Estimates, from a fitted model

For each compound: ML-estimated fundamental gap [eV]; ML-estimated enthalpy of formation [eV/atom]; ML-estimated hardness [gigapascals]
SeO 3.1, -0.55, 1.63
La2Pb2O5Se2 1.9, -2.19, 2.94
KCo2BO3F2 3.8, -2.23, 5.1
ScN0.96Ti0.04 1.1, -2.14, 23.3
Cs6Rb3La3ZnCl20 6.3, -2.39, 0.74
Bi4Br3O4F 2.8, -1.37, 1.46
GaNi3PS7 1.5, -0.56, 4.42
Rb0.12Na1.88SnSe6In2 2.2, -0.79, 1.41
Sr2CuTe3 1.1, -1.28, 1.66
Mn0.16Zn0.84SiN2 3.9, -1.01, 16.0
RbZn2SbS4 2.5, -0.87, 1.76
Ga2N0.05O2.95 4.8, -2.23, 13.6
Ca1.92Cd0.08H3Br 3.3, -1.06, 2.54
Na2Nb4S4O19 3.5, -2.13, 4.35
NaPrGa4S8 3.1, -1.25, 3.82
Ba1.812I0.75Br0.25F2.618 (P-3m1) 6.2, -3.68, 1.33
CsNb3Cu2O10 2.3, -2.33, 6.6
FeNiB3F13 4.3, -2.77, 3.54
Ho0.9Lu0.1Sc5FeO10 2.8, -3.59, 10.0
Zn2.76P2Cd0.24 1.3, -0.34, 3.89
Lu2Ni0.2Co0.8MnO6 1.5, -2.80, 12.0
CsInSi2Se6 2.4, -0.82, 2.12
Bi1.6Tb0.4Ga4O9 3.1, -2.04, 7.4
Ca3LaNb3O12 4.3, -3.29, 6.8
LiLaRh4O8 1.6, -1.62, 9.4
CdGa0.15Al1.85S4 3.9, -1.18, 2.92
Cu2SeS4 1.5, -0.12, 2.28
Zn2NBr0.92Cl0.08 3.2, -0.65, 2.83
Cu0.5GePb1.75S3.95V0.05 1.4, -0.50, 1.68
As0.92P0.08 0.66, 0.01, 2.19
AgZn2Ga0.06Al0.94Se4 2.3, -0.78, 2.22
BNaOS 4.3, -1.76, 2.22